Estimates, from a fitted model

ML-estimated ε_∞
MnBi$_2$O$_4$ = 5.1
CdCl = 4.24
Pb$_{1.83}$Mg$_{0.12}$Nb$_{1.88}$O$_{6.39}$ = 5.8
Mg$_{0.96}$Fe$_{0.04}$O = 3.01
GaNaSe$_2$ = 5.4
Ga$_{12}$Mg$_2$Ba$_2$O$_{22}$ = 3.16
SnAs$_2$O$_7$ = 3.04
Cd$_{0.87}$Zn$_{0.13}$O = 5.1
In2FeNiSe5 = 10.2
KTlS$_{1.5}$Te$_{0.5}$ = 6.1
LiNbSiO5 (Pnma) = 3.64
Gd2MgO4 = 4.07
TlBr$_3$ = 4.88
ORu$_4$P$_{12}$ = 15.5
Pb$_{15}$Mo$_3$ZnSm$_2$O$_{28}$ = 5.2
LuBr$_3$ = 3.45
AuO = 11.7
CaI = 4.69
Zn$_2$V$_2$SrO$_8$ = 3.46
HNbTiO$_5$ = 4.87
BaYGe4N7 = 5.2
Ga$_3$In$_6$Tl$_3$Dy$_2$S$_{18}$ = 5.9
CdH$_2$ = 5.2
Na$_2$GeTe$_3$ = 7.1
N$_7$Sb$_3$Sc$_2$ = 7.4
NdTlAg$_{1.96}$Pt$_{0.04}$O$_3$ = 6.0
Sc6Br7 (Pnnm) = 5.9
Mg$_{1.98}$Co$_{0.02}$Si = 13.8
Ca$_4$KN$_3$ = 4.85
ordered AgAlTe$_{0.5}$S$_{1.5}$ = 5.6
Mg0.71Fe0.29O = 3.52
Ga$_4$Sb$_2$GeTe = 14.0